Surrogate-model predictions

cubic MgS (100) covered by rhombohedral Ti2O3 (11-20) by ML-r²SCAN+rVV10 (remark: this method failed a lab check: work of separation) => work of separation 0.67 J/m2
R-3m Ca2Pt3O8(0001) on Fm-3m ZrO2(111) by ML-r²SCAN+rVV10 => work of separation 0.64 J/m2
tetragonal MgH2 (100) covered by monoclinic BaBiO3 (10-1) by ML-r²SCAN+rVV10 => work of separation 1.22 J/m2
Pm-3m ZrRh3(100) on P4/mmm NbIr(101) by ML-r²SCAN+rVV10 => work of separation 4.76 J/m2